{"compound": "(-111) Sr2ZnCd2Pd2S9 surface", "space_group": "P-1", "method": "ML-DFT-r2SCAN", "adsorption energy of S by r2SCAN [eV]": 0.0}
{"compound": "Sc4MgIr2", "space_group": "R-3m", "method": "ML-DFT-r2SCAN", "predicted band gap [eV]": 0.0}
{"compound": "ZnBe2Se3", "space_group": "I4cm", "method": "ML-r²SCAN+rVV10", "hole mass [m_e]": 0.7}
{"compound": "hexagonal La(0001)/tetragonal SnO2(110), fit 3", "method": "ML-r²SCAN+rVV10", "remark": "this method failed a lab check", "work of separation [J/m²]": 3.9}
{"compound": "amorphous HfO2 with a crystalline W3Ir overlayer, with 2 interfacial O atoms per nm²", "method": "ML-DFT-r2SCAN", "remark": "a learned potential made the glass", "unrelaxed work of separation [J/m²]": 3.1}
{"compound": "KY2GeSb2Se6", "space_group": "Immm", "method": "ML-DFT-PBEsol", "formation energy [eV per atom]": -1.0}
{"compound": "BaRbO3", "space_group": "P21/c", "method": "ML-DD-RSH-CAM with spin-orbit coupling", "predicted band gap [eV]": 6.6}
{"compound": "KTaO3/PbSnO3 heterostructure (substrate: Sr0.5Pb0.5TiO3(001))", "method": "an ML model of a dielectric-dependent hybrid + SOC", "remark": "this method failed a lab check", "electron barrier from the first layer into the second [eV]": 0.1}
{"compound": "interface between ScNi2 and SiGe(110)", "method": "ML-DFT-r2SCAN", "interface energy [J/m²]": -0.1}
{"compound": "a-Al10Ge2Se88 (at.%)", "method": "an ML model of a learned potential", "density [g/cm³]": 4.0}
{"compound": "Pt impurity in HCP Co at T = 500 K", "method": "ML-DFT-r2SCAN", "free energy of segregation to grain boundaries [eV]": -0.2}
{"compound": "Sr6Y2Fe4O15", "space_group": "P2/c", "method": "ML-r²SCAN+U and HSE06", "static dielectric constant": 17}